Machine-learning estimates for possibly hypothetical materials

[ML-r2SCAN+rVV10] Ni(111) on Sc2Si2O7(111) (thortveitite structure) (remark: this method failed a lab check): work of separation W_sep = 1.10 J/m^2
[ML-r2SCAN] NaAgSb2 in Pna21, temperature: 300: mean κ_lat at room temperature with no phonon–isotope scattering (r2SCAN phonon BTE) = 0.63 W/m·K
[ML-r2SCAN] AgZnGa₄ in P2/c, #13: plasma frequency ωp = 7.24 eV
[ML-r2SCAN] LiCaBO₃(0 1 0) surface in P2₁/c, #14, from the bulk band edges: ionisation energy = 5.92 eV
[an ML model of a learned potential] amorphous Si57Sr43 oxide: density = 3.36 g/cc
[ML-r2SCANh] Ba₂PO₃Nb in Pnma, #62: predicted electronic band gap = 2.05 eV
[ML-r2SCAN] GeMo2PbF12 in P21: mh* = 13.8 m_e
[ML-r2SCAN+U and HSE06] Lu₂VO₅ in C2/c, #15: optical permittivity ε_opt = 3.88
[ML-r2SCAN+U] PtCrO4 in Cmmm, neutral O vacancy, O-rich: defect formation energy = 2.63 eV
[an ML model of a learned potential] amorphous Ti32Si31Al22Mg15 oxide: density = 3.04 g/cc
[ML-r2SCAN] Ba₆PdCuAg₂ in R3̄m, #166: plasma frequency ωp = 2.23 eV
[ML-r2SCAN+rVV10] sodium arsenide (0001) [P6₃/mmc] grown on actinium oxide (0001) [P3̄m1] (remark: this method failed a lab check): work of separation W_sep = 0.56 J/m^2
[ML-HSE06 on a learned potential's paths] ordered La₂In₀.₅Ga₀.₅N₃ in Cmc2₁, #36, La diffusion via vacancies, ion charge: 2, path: the easiest: migration barrier = 1.64 eV
[ML-r2SCAN with HSE06 band edges] In₂O₃ in Ia3̄, #206, Pd-for-In substitution (PdIn) (remark: further charges may be stable): charge-state transition level (+/0) referenced to the VBM = 1.77 eV
[ML-r2SCAN and r2SCAN+rVV10] Ca₂ZnBiSb in Cmc2₁, #36: static dielectric constant = 20.6
[ML-r2SCAN] K₂Pb(OH)₆ in P2₁/c, #14: mean κ_lat at room temperature with no phonon–isotope scattering (r2SCAN phonon BTE) = 1.35 W/m·K